Approximate values from a learned model for known or invented materials (not simulated directly):

Calculations on interstitial Bi (Bi_i) in monoclinic Bi2Si4O11 (space group P2/c, No. 13) with ML-HSE06 hybrid DFT (remark: further charges may be stable) yield an acceptor level (−1/0) above Ev of 4.0 eV.
With ML-r2SCAN meta-GGA, we obtain for glassy silicon titanium aluminum oxynitride (Ti/(Si+Ti+Al) = 0.23, Al/(Si+Ti+Al) = 0.08, N/(N+O) = 0.3) (remark: a learned potential made the glass) a static dielectric constant of 8.